Estimates, from a fitted model

Working with Ni$_{3}$HC? Remember its ML-estimated Debye temperature is 399 K.
Working with TiNi$_{1.024}$Sn$_{0.9}$Ge$_{0.1}$ (F-43m, cubic)? Remember its ML-estimated Debye temperature is 434 K.
Working with W$_{0.75}$Mn$_{0.25}$? Remember its ML-estimated Debye temperature is 361 K.
Working with NaOsS$_{3}$? Remember its ML-estimated Debye temperature is 245 K.
Working with Y$_{2}$Cu? Remember its ML-estimated Debye temperature is 246 K.
Working with Fe$_{3}$S$_{0.2}$O$_{0.8}$? Remember its ML-estimated Debye temperature is 360 K.
Working with CaTl$_{2}$Ni$_{1.6}$Au$_{0.4}$? Remember its ML-estimated Debye temperature is 196 K.
Working with Eu$_{3}$Al$_{2}$? Remember its ML-estimated Debye temperature is 183 K.